# Predictions of a model fitted to DFT (not calculations)

When BaYAlO4 (I4mm) is calculated with ML-DFT-HSE06, the electronic permittivity is 3.81.
We ran ML-DFT-HSE06 on Sr2HfS4 (Pbam) and found that its electronic permittivity is 5.29.